Surrogate-model predictions

{"formula": "MoS2(0001) [P6_3/mmc]/LaAlO3(10-14) [R-3c]", "xc": "ML-estimated r2SCAN+rVV10", "W_sep [J/m^2]": 0.4}